Surrogate-model predictions

Formula & Theory & Remark & Result \\
\hline
trigonal Ti2O(0001) deposited on L12 CuAu3(111) & surrogate r2SCAN+rVV10 & - & work of separation per unit area 4.43 J m⁻² \\
hexagonal HfB2(10-11) deposited on trigonal Ta2C(0001) & surrogate r2SCAN+rVV10 & - & work of separation per unit area 4.85 J m⁻² \\
cubic ZnS(110) deposited on tetragonal LaOF(001) & surrogate r2SCAN+rVV10 & - & work of separation per unit area 0.94 J m⁻² \\
tetragonal NbPd3(001) deposited on tetragonal SnO(001) & surrogate r2SCAN+rVV10 & this method failed a lab check: work of separation & work of separation per unit area 1.87 J m⁻² \\
P-3m1 Ta2C(10-10) on P42/nmc ZrO2(001) & surrogate r2SCAN+rVV10 & this method failed a lab check: work of separation & work of separation per unit area 2.53 J m⁻² \\
hexagonal Ni3N(0001) deposited on rhombohedral RbTmO2(10-14) & surrogate r2SCAN+rVV10 & this method failed a lab check: work of separation & work of separation per unit area 1.29 J m⁻² \\
tetragonal TaO2(100) deposited on trigonal TiTe2(0001) & surrogate r2SCAN+rVV10 & - & work of separation per unit area 0.29 J m⁻² \\
tetragonal TaP(103) deposited on rhombohedral Sb2Te3(0001) & surrogate r2SCAN+rVV10 & this method failed a lab check: work of separation & work of separation per unit area 0.55 J m⁻² \\
P-6m2 WC(11-20) on F-43m AlSb(110) & surrogate r2SCAN+rVV10 & this method failed a lab check: work of separation & work of separation per unit area 2.14 J m⁻² \\
phase III KNO3(11-20) deposited on orthorhombic Sc2S3(001) & surrogate r2SCAN+rVV10 & - & work of separation per unit area 0.66 J m⁻² \\
cubic CoAl(110) deposited on hexagonal LiO(11-20) & surrogate r2SCAN+rVV10 & this method failed a lab check: work of separation & work of separation per unit area 3.5 J m⁻² \\
trigonal CaI2(0001) deposited on orthorhombic ScAlN2(100) [wurtzite (11-20)] & surrogate r2SCAN+rVV10 & - & work of separation per unit area 0.37 J m⁻² \\
V(110) on SrO-ended SrTiO3(001) (cubic perovskite structure) & surrogate r2SCAN+rVV10 & this method failed a lab check: a work of adhesion's change between two substrates & interface separation energy 1.44 J m⁻² \\
Cmcm ScSi(111) on Fm-3m Ag(100) & surrogate r2SCAN+rVV10 & - & work of separation per unit area 1.86 J m⁻² \\
hexagonal Ti3Se4(10-10) deposited on cubic Rb2SnCl6(110) & surrogate r2SCAN+rVV10 & this method failed a lab check: work of separation & work of separation per unit area 1.2 J m⁻² \\
Pm-3m YB6(111) on Pm-3m Ni3Ge(111) & surrogate r2SCAN+rVV10 & - & work of separation per unit area 2.68 J m⁻² \\
Pm-3m Ti3AlN(111) on R-3c AlF3(10-11) & surrogate r2SCAN+rVV10 & this method failed a lab check: work of separation & work of separation per unit area 1.43 J m⁻² \\
cubic Sr3SnO(100) deposited on trigonal Sb2Te(0001) & surrogate r2SCAN+rVV10 & - & work of separation per unit area 1.21 J m⁻² \\
P63/m Nb3S4(10-10) on Fm-3m Al(111) & surrogate r2SCAN+rVV10 & - & work of separation per unit area 1.58 J m⁻² \\
fcc Co(111) deposited on tetragonal K2UO4(001) & surrogate r2SCAN+rVV10 & this method failed a lab check: work of separation & work of separation per unit area 0.42 J m⁻² \\
tetragonal W5Si3(101) deposited on tetragonal YB4(110) & surrogate r2SCAN+rVV10 & - & work of separation per unit area 3.82 J m⁻² \\
hexagonal NbB2(11-20) deposited on triclinic HfZrO4(001) [baddeleyite (001)] & surrogate r2SCAN+rVV10 & this method failed a lab check: work of separation & work of separation per unit area 1.81 J m⁻² \\
orthorhombic SrSnO3(001) deposited on spinel Mg2GeO4(110) & surrogate r2SCAN+rVV10 & - & work of separation per unit area 3.14 J m⁻² \\
tetragonal CrO2(100) deposited on α-Ga(111) & surrogate r2SCAN+rVV10 & - & work of separation per unit area 1.65 J m⁻² \\
tetragonal ZnF2(101) deposited on chalcopyrite CuInTe2(110) & surrogate r2SCAN+rVV10 & - & work of separation per unit area 0.44 J m⁻² \\
cubic ScAs(100) deposited on bcc K(110) & surrogate r2SCAN+rVV10 & - & work of separation per unit area 0.67 J m⁻² \\
orthorhombic YGe(111) deposited on cubic ZrRh3(111) & surrogate r2SCAN+rVV10 & - & work of separation per unit area 3.2 J m⁻² \\
Im-3m Fe(111) on Pm-3n Mo3Ge(100) & surrogate r2SCAN+rVV10 & - & work of separation per unit area 4.63 J m⁻² \\
rock-salt InTe(100) deposited on SiO2(001) (P41212) & surrogate r2SCAN+rVV10 & this method failed a lab check: work of separation & work of separation per unit area 0.95 J m⁻² \\
Zn(0001) on WO3(010) (monoclinic tungsten trioxide type) & surrogate r2SCAN+rVV10 & this method failed a lab check: a work of adhesion's change between two substrates & interface separation energy 0.58 J m⁻² \\
Cu3Au(111) on Sb2O3(100) (valentinite type) & surrogate r2SCAN+rVV10 & this method failed a lab check: a work of adhesion's change between two substrates & interface separation energy 0.52 J m⁻² \\
tetragonal NbP(101) deposited on orthorhombic Pb2OClF(001) & surrogate r2SCAN+rVV10 & this method failed a lab check: work of separation & work of separation per unit area 1.2 J m⁻² \\